These calculated values have been blurred a little, so none is exact

With approximate HSE, we obtain for a pair made of a Ti-for-Si substitution and a Si-on-C antisite (Ti_Si–Si_C) in 4H-SiC a complex binding energy ((Si_C–Ti_Si)^{×} from Si_C^{×} + Ti_Si^{×}, positive if bound) of 0.63 eV.